Surrogate-model predictions for known or invented materials (not first-principles results).

We ran ML-DFT-r2SCAN on the (112) surface of Ti2MnHf2 [I4/mmm] and found that its γ_surf is 2.0 J/m2. We ran ML-RPBE on a (100) slab of Ag3 Ge1 [I4/mcm] and found that its γ_surf is 0.5 J/m2.